- GaW2Si (Cmcm): ML-r²SCAN shear modulus 113 GPa